Properties predicted by machine learning for materials that may not exist:

Formula; Space group; Case; Method; Remark; Result
Sc(0001)/X2 oxyorthosilicate-structured Y2SiO5(−111) interface; -; -; ML-r2SCAN+rVV10 with HSE06 band edges; -; electron injection barrier 1.68 eV
Mo7Co6Au8Sn7; Amm2; (001) facet; ML-RPBE; -; OH adsorption energy using the revised PBE functional of Hammer, Hansen and Nørskov 1.08 eV
Zn(10-10) contact to single-layer HfSe2; -; -; ML-r2SCAN+rVV10 with HSE06 band edges; this method failed a lab check; electron injection barrier 0.24 eV
interface of GaAs0.625Sb0.375 with CdS0.125Se0.875, strained to GaAs0.3125Sb0.6875 (110); -; -; ML-HSE06 + SOC; this method failed a lab check; CBO (CdS0.125Se0.875 − GaAs0.625Sb0.375) -0.16 eV
amorphous In49Sn21Ga17Zn13 oxide; -; -; ML-DFT-r2SCAN; a learned potential made the glass; ε_s 15.0
ordered GeTe0.75Se0.25; R-3m; (01-18) facet; ML-r2SCAN+rVV10; -; surface energy γ 0.35 J m-2
Si(001) covered by Ta2Se, with segregated Ge; -; -; ML-DFT-r2SCAN; -; interfacial energy 0.60 J m-2
RbAg2Pd3; Cmmm; -; ML-DFT-r2SCAN; -; bulk resistivity at room temperature 11.6 uOhm cm
MgBeSi2P4; Immm; -; ML-DFT-HSE06; -; predicted electronic band gap 1.20 eV
Rh2Zn; C2/m; -; ML-DFT-r2SCAN; -; bare plasma frequency ω_pl 4.04 eV
melt-quenched amorphous (SiO2)0.616(P2O5)0.22(TiO2)0.126(B2O3)0.038; -; -; ML-DFT-r2SCAN; a learned potential made the glass; ε_s 5.03
Si7GePd3Pt21; P-1; interstitial Pt (Pt_i) diffusion, path: the easiest; ML-r2SCAN on a learned potential's paths; -; E_mig 0.94 eV
melt-quenched amorphous Ge23Sb44Se33 (at.%); -; -; ML-r2SCAN+rVV10; a learned potential made the glass; mass density 5.44 g/cm³
melt-quenched amorphous (ZrO2)0.793(La2O3)0.117(TiO2)0.089; -; -; ML-r2SCAN with HSE06's shift; "a learned potential made the glass; this method failed a lab check"; predicted Tauc band gap 4.74 eV
film of TiSi2(010) (Cmcm) on Ga2AsP(001) [zincblende (100)]; -; -; ML-r2SCAN+rVV10 with HSE06 band edges; this method failed a lab check; electron injection barrier 1.12 eV
Ca2VTe3; Pmc2_1; -; ML-r2SCAN+U; -; hole mass 4.9 m_e
Tl4YHf2SnTaO12; P3m1; -; ML-DFT-r2SCAN; -; predicted electronic band gap 2.50 eV
GaAs with an a-Ta0.6Ti0.4O2.3 overlayer; -; -; ML-r2SCAN with hybrid band edges; "a learned potential made the glass; this method failed a lab check"; conduction band discontinuity (Ta0.6Ti0.4O2.3 relative to GaAs) 0.90 eV
amorphous SiO2/HfO2 interface with 3.6×10¹⁴ cations per cm² (50% V, 50% Sn) added as an oxide layer; -; -; ML-DFT-r2SCAN; "a learned potential made the glass; this method failed a lab check; the HfO2 is largely crystalline"; ΔV_th -0.136 V
CaSn2Sb2; P-6m2; -; ML-r2SCAN+rVV10; -; formation energy from the elements -0.41 eV atom⁻¹
BaTi3Cu18F37; R-3; (10-11) facet; ML-DFT-r2SCAN; -; workfunction 5.05 eV
Sc2TaTi2N2O3; Pmmm; (021) surface; ML-DFT-r2SCAN; -; workfunction 2.88 eV
Ru3Ir; Pmm2; -; ML-DFT-PBEsol; -; bulk resistivity at room temperature 6.7 uOhm cm
melt-quenched amorphous (SiO2)0.851(Y2O3)0.121(La2O3)0.029; -; -; an ML model of a learned potential; -; mass density 3.02 g/cm³